Machine-learning estimates, not calculations

{"formula": "BN", "sg": "F-43m", "case": "one Be atom in place of a host B atom with the K interstitial as its nearest neighbour", "xc": "ML-predicted HSE06", "binding energy of the neutral pair [eV]": 6.92}
{"formula": "wurtzite GaN", "sg": "P63mc", "case": "Cd_Ga-Zn_Ga pair", "xc": "estimated HSE06", "pair binding energy for a Fermi level at the valence band's top [eV]": 0.43}
{"formula": "silicon", "case": "Pd_Si substitutional defect directly beside one O atom in place of a host Si atom", "xc": "ML-HSE06", "reaction energy gain for O_Si(0) + Pd_Si(-1) → O_Si–Pd_Si(-1) [eV]": 1.93}
{"formula": "wurtzite ZnO", "case": "Ga_O-Sn_Zn pair", "xc": "surrogate HSE06", "fixed-charge binding energy for Ga_O(+3) + Sn_Zn(+2) → Ga_O–Sn_Zn(+5) [eV]": -1.83}
{"formula": "rutile SnO2", "case": "Al on Sn's site next to Hf on Sn's site", "xc": "ML-estimated HSE06", "binding energy (positive if they attract) (between neutral defects) [eV]": 0.19}
{"formula": "theta-Al2O3", "case": "Nb on Al's site next to Zr on Al's site", "xc": "surrogate HSE06", "pair binding energy at total charge 0 [eV]": 0.87}
{"formula": "crystalline InGaZnO4, with Ga and Zn ordered in rows", "case": "complex of Ca in place of one In atom and a Nb atom occupying a Zn site", "xc": "estimated HSE06", "binding energy (positive if they attract) (Ca_In(-1) + Nb_Zn(+3) → Ca_In–Nb_Zn(+2)) [eV]": 1}
{"formula": "zinc-blende GaAs", "case": "Al substituting for Ga as a nearest neighbour of Mo substituting for Ga", "xc": "surrogate HSE06", "binding energy (positive if they attract) (Al_Ga(0) + Mo_Ga(-1) → Al_Ga–Mo_Ga(-1)) [eV]": 0.03}
{"formula": "2H-MoS2", "case": "Mg_Mo-W_Mo complex", "xc": "surrogate HSE06", "binding energy when E_F lies at the valence band's top [eV]": 0.03}
{"formula": "rutile GeO2", "case": "nearest-neighbor pair of Si at a Ge site and substitutional Mn on the Ge sublattice", "xc": "ML-HSE06", "energy lowering upon pairing, Mn_Ge(0) + Si_Ge(0) → Mn_Ge–Si_Ge(0) [eV]": 0.13}
{"formula": "monoclinic ZrO2", "sg": "P21/c", "case": "Ca_Zr-Cl_i pair", "xc": "ML-predicted HSE06", "binding energy (Fermi level at the conduction band's bottom) [eV]": 0.25}
{"formula": "monoclinic HfO2", "case": "interstitial H next to interstitial Li", "xc": "ML-estimated HSE06", "binding energy (positive if they attract) (H_i(+1) + Li_i(+1) → H_i–Li_i(+2)) [eV]": -0.09}
{"formula": "4H-SiC", "case": "Mg_C-Sn_Si complex", "xc": "surrogate HSE06", "defect-pair binding energy for Mg_C(0) + Sn_Si(0) → Mg_C–Sn_Si(0) [eV]": 0.6}
{"formula": "tetragonal SrTiO3", "case": "interstitial vanadium adjacent to Ti-site Mo", "xc": "ML-estimated HSE06", "Eb (> 0 is attractive) for (Mo_Ti-vanadium_i)^••••• formed from Mo_Ti^•• + vanadium_i^••• [eV]": -0.12}
{"formula": "rhombohedral LaAlO3", "sg": "R-3c", "case": "germanium on the lanthanum site next to a La_O substitution", "xc": "ML-estimated HSE06", "fixed-charge binding energy (q = -1) [eV]": 2.27}
{"formula": "anatase (TiO2)", "case": "La_Ti substitution next to Nb at a Ti site", "xc": "ML-predicted HSE06", "pair binding energy at total charge +3 [eV]": -0.15}
{"formula": "β-Ga2O3", "sg": "C2/m", "case": "C on O's site next to a vacancy of Ga", "xc": "ML-predicted HSE06", "defect-pair binding energy for C_O(+4) + v_Ga(-3) → C_O–v_Ga(+1) [eV]": 6.07}
{"formula": "zircon-type HfSiO4", "case": "bromine atom occupying an oxygen site next to a Te_O substitution", "xc": "ML-HSE06", "fixed-charge binding energy for Br_O(-1) + Te_O(-2) → Br_O–Te_O(-3) [eV]": 0.23}
{"formula": "sphalerite ZnSe", "case": "S on Se's site next to a vacancy of Se", "xc": "ML-predicted HSE06", "binding energy of the +2 complex [eV]": 0.05}
{"formula": "diamond-cubic Ge", "sg": "Fd-3m", "case": "C on the Ge site paired with Zn replacing a Ge atom", "xc": "ML-predicted HSE06", "neutral binding energy [eV]": 0.4}
{"formula": "zircon, ZrSiO4", "case": "complex of substitutional Mo on the Si sublattice and Zn on the Zr site", "xc": "estimated HSE06", "charge-conserving binding energy for Mo_Si(+2) + Zn_Zr(-1) → Mo_Si–Zn_Zr(+1) [eV]": 1.12}
{"formula": "wurtzite AlN", "sg": "P63mc", "case": "As occupying one N site paired with Fe occupying one Al site at nearest-neighbour distance", "xc": "estimated HSE06", "binding energy of the pair in charge state +4 [eV]": 0.92}
{"formula": "rock-salt MgO", "case": "1NN complex of Sb occupying one Mg site with one F atom in place of a host O atom", "xc": "ML-predicted HSE06", "binding energy (positive if they attract) (F_O(+1) + Sb_Mg(+2) → F_O–Sb_Mg(+3)) [eV]": -0.87}
{"formula": "alpha-SnO", "sg": "P4/nmm", "case": "H interstitial in the first coordination shell of a single Sr atom replacing Sn", "xc": "estimated HSE06", "binding energy of the pair in charge state +1 [eV]": 0.21}